Estimates from a network trained on simulations for possibly hypothetical materials (not calculations)

According to ML-r²SCAN+rVV10, amorphous Si64Al27Ca9 oxide (remark: a learned potential made the glass) has a formation energy E_f of -3.07 eV/atom. At the ML-r²SCAN level, amorphous 64.6SiO2-19.9La2O3-11.2ZrO2-4.3B2O3 (mol%) (remark: a learned potential made the glass) shows a static dielectric constant ε_0 of 11.4. According to ML-r²SCAN, Au3Ti10Ta5C12 (space group I422) (remark: without LO-TO splitting) has a highest Γ-point phonon frequency of 754 1/cm. At the ML-HSE06 + SOC level, the interface of In0.25Al0.75As with In0.25Ga0.75As0.25Sb0.75 grown on InP(001) (remark: this method failed a lab check) shows a valence band lineup (In0.25Al0.75As measured from In0.25Ga0.75As0.25Sb0.75) of -1.08 eV. According to ML-HSE, the point defect Bi(Mg) in MgSrP3O2N5 (space group P21/c) (remark: further charges may be stable) has a (+1/0) donor level above the valence band of 3.83 eV. According to ML-r²SCAN, GdY2Li3S6 (space group C2/m) has a hole effective mass m_h* of 1.06 mₑ. At the ML-r²SCAN level, amorphous Si57Sr26Al17 oxynitride with 35% N (remark: a learned potential made the glass) shows an estimated bandgap energy with band tails included of 3.32 eV. According to ML-r²SCAN+rVV10, the (310) surface of Hf3S (space group P42/n) has a surface energy σ of 2.02 J/m2. According to ML-r²SCAN, LaZrNi2Ge2 (space group P-3m1) has a bulk modulus K of 119 GPa. At the ML-r²SCAN+rVV10 level, the Ti3InN (111) (Pm-3m)/Mg2SiO4 (010) (Pnma) interface (remark: this method failed a lab check) shows an interfacial work of separation of 1.91 J/m2. At the ML-r²SCAN level, Cu2BiNaF8 (space group I422) shows a heat of formation of -2.29 eV/atom. At the ML-r²SCAN with HSE06 band edges level, GaSb (110) covered by MgRh (remark: this method failed a lab check) shows an electron barrier height of 0.40 eV. At the ML-HSEsol level, V7Ti4NiO28 (space group R3) shows an estimated bandgap energy of 1.94 eV. At the ML-r²SCAN level, a dilute solid solution of scandium in In (space group I41/amd) shows a heat of solution ΔH_sol from the pure element of -0.79 eV. According to ML-HSE06 on a learned potential's paths, vacancy-mediated C self-diffusion in C3H8N4O2 (space group P-43m) (ion charge: 2, path: the easiest) has a migration barrier of 1.20 eV. According to an ML model of a learned potential, a-Si23Ge34Se43 has a specific mass of 3.98 g/cm3.